Estimated by a model fitted to DFT

With ML-predicted HSE06, we obtain for F on Si's site next to Ga on Si's site in 4H-SiC (space group P63mc) (remark: shallow levels aren't counted) a (0/-) CTL above the VBM of 2.35 eV.